Machine-learning estimates, not calculations

ML-r2SCAN run on Si3N4 (P63/m), Re migration by the interstitial mechanism, β-phase, charge 0 finished: migration barrier = 1.02 eV
ML-predicted r2SCAN run on TiO2 (I41/amd), Au migration by the interstitial mechanism, anatase, charge -1 finished: migration barrier = 1.04 eV